Machine-learning estimates, not calculations

Crystal, Functional, Remark, Work of separation [J/m²]
cubic TiIr₃ (110)/orthorhombic V₂MoO₈ (010) junction, ML-estimated r2SCAN+rVV10, this method failed a lab check: work of separation, 2.77